Estimated by a model fitted to DFT

Diffusion of C-site O via C vacancies in 3C-SiC (space group F-43m) (charge state 0) was studied in ML-HSE, where its migration barrier equals 4.2 eV.